ML estimates for known or invented materials (not simulated directly):

ML-r²SCAN+rVV10 gives MgAlBiTe4 in #11 a bulk modulus of 26.0 GPa.